According to ML-HSE06 hybrid DFT, Li24CuTa7O28 (P1) has an estimated bandgap of 1.96 eV. According to ML-r2SCAN meta-GGA, W3MoBe4 (Cmm2) has an estimated bandgap of 0.00 eV. At the ML-r2SCAN meta-GGA level, Hf2Au on Ga2AsP(110) shows an interface energy of 0.29 J/m2. According to ML-r2SCAN meta-GGA, Ba2Sr2Zr2O9 (P-1) has an estimated bandgap of 3.68 eV. At the ML-r2SCAN+U level, Mg2Co3O8 (P63mc) shows an effective mass (holes) of 6.3 m0. According to ML-r2SCAN meta-GGA, a neutral Rh vacancy in NbRhPdAg (Pmmm) (Rh-rich regime) has a formation energy E_f of 1.97 eV. According to ML-r2SCAN+rVV10, R-3c Al2O3(0001) on P213 RuSi(110) (remark: this method failed a lab check) has a W_sep of 1.34 J/m2. At the ML-r2SCAN+U level, Mg2Fe2O5 (Fmmm) shows an electron effective mass of 4.2 m0. At the ML-r2SCAN meta-GGA level, TmV6Sn6 (P-3c1) shows an intraband plasma frequency of 1.71 eV. According to ML-r2SCAN meta-GGA, CsGe2(SbO4)3 (R-3c) has an estimated bandgap of 2.26 eV. According to ML-r2SCAN+rVV10, CoSi2 (111) on top of Sb2Te2Se (0001), fit 2 (remark: this method failed a lab check) has a W_sep of 0.45 J/m2. According to ML-r2SCAN+rVV10, the (111) surface of RbKGeSe2S (C2/m) has a VBM depth below vacuum of 4.77 eV.